Estimates for ideal, clean interfaces

Within ML-r2SCAN+rVV10, Sb(0001) in contact with zircon-structured YPO4(100) (remark: this method failed a lab check: a work of adhesion's change between two substrates) is found to have an interfacial work of separation of 0.33 J/m2.

Within ML-r2SCAN+rVV10, I4/mcm Pt3Ge(101) on Fm-3m Ca(100) is found to have an interfacial work of separation of 2.91 J/m2.